| formula | space group | system | method | remark | result |
|---|---|---|---|---|---|
| AgGe₂AsS₆ | No. 15 | Geᵢ center | ML-DD-RSH-CAM | further charges may be stable | transition level above valence band (+1/0) 1.5 eV |
| SeS2 | P21 | - | ML-evGW0 | - | predicted band gap 3.1 eV |
| Ge–As–Se–S glass (24 at.% Ge, 16 at.% As, 19 at.% Se and 41 at.% S) | - | - | ML-r2SCAN+D3 | a learned potential made the glass | formation energy -0.2 eV/atom |
| Sc₂Ir₃Pt₃ | No. 187 | - | ML-r²SCAN | - | predicted band gap 0.0 eV |
| P63/mmc Hf(10-10) on P-4m2 HgCdTe2(100) [zincblende (110)] | - | - | ML-r2SCAN+rVV10 with HSE06 band edges | this method failed a lab check | electron barrier -0.5 eV |
| ErMo₆S₈ | No. 148 | - | ML-r²SCAN | 4f levels left out | predicted band gap 0.0 eV |
| VGe2 on β-Ga2O3(010) | - | - | ML-r2SCAN with HSE06 band edges | this method failed a lab check | electron barrier 0.5 eV |
| junction between SiGe (Ge fraction 0.71875) and SiGe (Ge fraction 0.75) (substrate: Si(110)) | - | - | ML-HSE06 with spin–orbit coupling | this method failed a lab check | hole barrier from the first layer into the second 0.0 eV |